ML estimates

When GaN(0001̄) covered by Ti₃Sb is calculated with ML-r²SCAN with HSE06 band edges (remark: this method failed a lab check), the electron injection barrier is 0.38 eV.
When ZnO(0001̄) covered by Nb₅Sb₄ is calculated with ML-r²SCAN with HSE06 band edges (remark: this method failed a lab check), the electron injection barrier is 0.18 eV.
We ran ML-r²SCAN with HSE06 band edges on AlN(0001̄) covered by RhO₂ (remark: this method failed a lab check) and found that its electron injection barrier is 4.06 eV.
When GaN(0001) covered by Na is calculated with ML-r²SCAN with HSE06 band edges (remark: this method failed a lab check), the electron injection barrier is 0.36 eV.
We ran ML-r²SCAN with HSE06 band edges on LaRu2 on GaN(000-1) (remark: this method failed a lab check) and found that its electron injection barrier is 1.49 eV.
We ran ML-r²SCAN with HSE06 band edges on SiGe(110) covered by Ti₂Ga₃ (remark: this method failed a lab check) and found that its electron injection barrier is 0.56 eV.
We ran ML-r²SCAN with HSE06 band edges on Ir2P on Ge(110) (remark: this method failed a lab check) and found that its electron injection barrier is 0.54 eV.
We ran ML-r²SCAN with HSE06 band edges on HfGa3 on O-terminated diamond(001) (remark: this method failed a lab check) and found that its electron injection barrier is 2.97 eV.
We ran ML-r²SCAN with HSE06 band edges on ScNi2Ga on InAs(001) (remark: this method failed a lab check) and found that its electron injection barrier is -0.65 eV.
We ran ML-r²SCAN with HSE06 band edges on Si(110) covered by Ta₃B₄ (remark: this method failed a lab check) and found that its electron injection barrier is 0.49 eV.
When Ga₂AsP(110) covered by TaPd₂ is calculated with ML-r²SCAN with HSE06 band edges (remark: this method failed a lab check), the electron injection barrier is 1.04 eV.
When Si(111) covered by HfW₂ is calculated with ML-r²SCAN with HSE06 band edges (remark: this method failed a lab check), the electron injection barrier is 0.34 eV.